Estimates, from a fitted model

# ML-estimated fundamental gap [electronvolts]; ML-estimated point of fusion [kelvin]; ML-estimated θ_D [kelvin]
Rb$_{6}$ScPt$_{3}$I$_{21}$: 1.3 727 108
EuZnGeSe$_{4}$: 2.2 1212 207
Cs$_{2}$NaFeBr$_{6}$: 1.8 798 144
CdBiBrO$_{1.9}$Se$_{0.1}$: 2.7 1123 194
Nd$_{2}$MnNiO$_{6}$: 1.5 1906 426
RbZn$_{2}$FeCl$_{2}$O$_{3}$: 3.0 1089 245
Rb2.7Cs0.3PrBr6: 5.0 969 124
CrO$_{3}$Sc$_{0.9}$Y$_{0.1}$: 3.0 2462 669
P$_{2}$Au: 1.0 1115 284
NaTa$_{3}$Te$_{4}$S$_{16}$: 1.6 907 196
I$\bar{4}$ MgAl$_{2}$Se$_{4}$: 3.8 1415 267
BiB$_{2.94}$In$_{0.06}$O$_{6}$: 4.3 998 357
CeIn$_{3}$S$_{5.82}$Se$_{0.18}$: 1.2 1379 261
Ga$_{3}$Te$_{2.1}$Se$_{0.9}$: 1.6 1115 191
R3c BiFe$_{0.3}$Sc$_{0.7}$O$_{3}$: 2.5 1457 338
Sb$_{0.03}$Bi$_{1.97}$Cu$_{0.32}$Se$_{3}$: 0.67 937 160
BaGa$_{0.5}$Al$_{1.5}$GeS$_{6}$: 3.4 1290 287
SrInBO$_{3}$F$_{2}$: 4.8 1472 371
Sr$_{2}$Ni$_{0.86}$Zn$_{0.14}$TeO$_{6}$: 3.9 1851 392
Lu$_{2}$CdS$_{3.4}$Se$_{0.6}$: 2.5 1787 229
Mo$_{2}$Cl$_{3}$: 2.3 748 178
Sr$_{3}$AlN$_{3}$: 1.7 1561 361
Na$_{2}$CuAsSe$_{3}$: 1.7 728 196
Cs$_{2}$AgBiBr$_{5.07}$I$_{0.93}$: 2.2 822 133